Rough figures, taken from calculations and perturbed at random.

Note that the approximate DFT-r2SCAN ΔG_seg at grain boundaries for a solid solution of nickel in iridium at a temperature of 850 K is about -0.3 eV.
With the approximate DFT-r2SCAN functional, the interface segregation energy with respect to a bulk-like site in Si₀.₇₅Ge₀.₂₅ for H as an interstitial at the interface of Si on Si0.75Ge0.25(001) (0.83×10¹⁴ per cm²) (remark: the alloy is an ordered stand-in) works out to -0.11 eV.
Method: approximate HSE06 with spin–orbit coupling; property: impurity segregation energy from the bulk; structure: In_Si at the a-Mo₀.₃₃Si₀.₆₇/Si contact (plane 5, site 1, 4 Si neighbours, sample 4); value: about -0.3 eV.
If approximate r²SCAN+rVV10 with HSE06 band edges is used for the orthorhombic AuSn₄(001)/hexagonal InGaO₃(0001) contact (remark: this method failed a lab check: a barrier's change between two metals on one substrate), the resulting hole injection barrier is about 3.85 eV.
This section concerns a Σ9(114) GB in tungsten containing a monovacancy at the large-volume site, whose E_seg per defect in approximate r²SCAN (VASP, on a learned potential's structure, cutoff ev: 450, mesh ang: 32, semicore: True) is -2.77 eV.
With the approximate PBE0 functional, the metastable acceptor level (0/−1) above Ev for S on O's site next to a vacancy of O in monoclinic HfO2 (P21/c) (remark: a level of S_O–v_O may be missing) works out to 6.00 eV.
The predicted lowest energy found relative to the nearest-neighbour configuration for defects 4.06 Å apart in charge state -2 for the complex formed by a N-on-O substitution and a N-on-O substitution in zircon-type ZrSiO₄, using approximate DFT-r2SCAN, is about -0.09 eV.
According to approximate r²SCAN+rVV10 with HSE06 band edges, the electron injection barrier for Pd(111) on BaO-ended BaSnO3(001) (cubic perovskite structure) equals 0.83 eV.
